Machine-learning estimates, not calculations

When Pm-3m ErMg(100) on Fm-3m Co(100) is calculated with estimated r2SCAN+rVV10, the work of separation is 3.23 J/m².
When LaMg2(100) [Fd-3m]/CoSi(100) [P2_13] is calculated with estimated r2SCAN+rVV10, the work of separation is 2.8 J/m².
We ran estimated r2SCAN+rVV10 on P63/mmc Nd(0001) on P63/mmc Dy(0001) and found that its work of separation is 2.26 J/m².
We ran estimated r2SCAN+rVV10 on Ti(0001) on Ti-terminated Ti5Si3(0001) (remark: this method has passed no lab check, and failed one on pairs that react) and found that its work of separation is 3.98 J/m².
When HoRh(110) [Pm-3m]/MoO2(001) [P4_2/mnm] is calculated with estimated r2SCAN+rVV10, the work of separation is 3.01 J/m².
When LiPd(10-10) [P-6m2]/Y2C(0001) [R-3m] is calculated with estimated r2SCAN+rVV10, the work of separation is 3.13 J/m².
When ScAl3(110) [Pm-3m]/Pt2Si3(10-10) [P6_3/mmc] is calculated with estimated r2SCAN+rVV10, the work of separation is 2.54 J/m².
We ran estimated r2SCAN+rVV10 on SiO2(10-11) [P3_221]/ZnWO4(010) [P2/c] and found that its work of separation is 1.79 J/m².